Estimates, from a fitted model

For each compound: ML-estimated bandgap [eV]; ML-estimated thermal conductivity [W/(m K)]; ML-estimated formation energy [eV/atom]; ML-estimated average volume per atom [Å³]
HfS0.04Se2.96, 1.1, 2.10, -1.22, 23
CeYSe3, 1.2, 1.01, -2.16, 26
K3Ru2BrO7, 1.5, 1.67, -1.45, 17.9
Ce3AsSe0.08S4.92Br2, 2.3, 0.86, -1.88, 26
Tl0.8In0.84Sn0.16S2, 2.3, 0.65, -0.62, 25
Tl1.8Ag0.2Se (P-3m1), 0.62, 0.351, -0.34, 29
Cs2AgBiBr1.7I4.3, 2.0, 0.275, -1.05, 41
LiCaInBr6, 4.2, 0.85, -1.64, 30
Ba4LiLaB4N8, 3.2, 1.82, -1.25, 16.4
PbSe0.03O0.97 (P4/nmm, #129), 2.0, 2.49, -1.15, 20
Hf2Dy2Rh2W7O31, 2.3, 1.86, -2.47, 14.2
Hf0.96Fe0.04S2, 1.9, 6.7, -1.74, 22
Cr2S5Zr, 1.0, 2.40, -1.25, 18.1
Tl0.9In0.92Sn0.08Se2 (I4/mcm), 1.5, 0.470, -0.56, 28
Pb2SmVO6, 2.8, 1.36, -2.35, 16.1
SnS0.89Se0.11, 1.1, 1.03, -0.50, 25
dysprosium(III) hydride, 2.6, 6.5, -0.63, 9.6
Li0.16Ag0.84AlSe2, 2.6, 0.65, -0.81, 24
CsHoSnS3, 2.2, 0.67, -1.55, 29
Ga1.98In0.02S3, 3.0, 2.46, -1.05, 22
Mg2TaN3, 2.4, 5.4, -1.32, 10.6
CsSmZnS3, 3.2, 1.06, -1.78, 27
Sm(TlS)3, 1.7, 0.61, -1.06, 27
Na2Mn0.03P2Pd0.97Se6, 1.7, 1.14, -0.57, 26